Approximate values: calculated results with some random noise added.

We report the approximate DFT-HSE06 substitutional impurity energy on the aluminum site in the bulk region of In0.5Al0.5P, referenced to the principal interface site for Cd in place of Al, Ga or In at the interface of In0.5Al0.5P on In0.5Ga0.5P(001) (1.55×10¹⁴ per cm²) as about 0.03 eV.
Turning to the Ti(11-20)/single-layer antimonene junction (remark: the sheet didn't stay whole; this method failed a lab check: a barrier's change between two contacts, against spectra), the approximate r2SCAN+rVV10 with HSE06 band edges p-SBH amounts to about 0.10 eV.
What does approximate DFT-HSE06 give for the donor level (+/0) below Ec of Mg on the Al site complexed with O on the N site in wurtzite AlN (P6_3mc)? about 5.4 eV.
The table lists the approximate DFT-r2SCAN energy of the highest-lying transition state in which the impurity atom moves for diffusion of Zn-site Cd via Zn vacancies in wurtzite ZnO (P6_3mc, charge state -2) as about 0.68 eV.
The approximate DFT-r2SCAN result for the activation barrier for 3D migration (upper bound) of W migration by the interstitial mechanism in LaAlO3 (R-3c, rhombohedral, charge +2, unpaired electrons: 2) (remark: If the spin changes on the way, to 0 unpaired electrons, the barrier in r2SCAN could be as low as 1.05 eV, or lower if opposite spins part; If the spin changes on the way, to 0 unpaired electrons, the barrier in HSE06 could be as low as 1.02 eV, or lower if opposite spins part) is 1.75 eV.
Approximate r2SCAN+rVV10 with HSE06 band edges CBM of MoTeSe relative to PtTeS for a vertical MoTeSe/PtTeS heterostructure of monolayers: about 0.7 eV.
In this work, the segregation free energy at grain boundaries (ΔF_seg) for K solute in Rh at 900 K at the approximate DFT-r2SCAN level is about -1.49 eV.
Based on approximate DFT-r2SCAN, the GB segregation energy at the energetically preferred site for Br in Ti at 750 K is estimated at -1.22 eV.
For reference, the approximate r2SCAN+rVV10 work of separation for TiB2(10-11) on MoN(10-11) is 3.16 J m⁻².
For Mg on the Hf site complexed with Nb on the Hf site in monoclinic HfO2, the metastable acceptor level (0/-) above Ev at the approximate DFT-HSE06 level of theory is about 0.53 eV.
We report the approximate DFT-r2SCAN average segregation energy per defect for the Cu Σ13(134) GB with interstitial O at site 1 as about -0.85 eV.
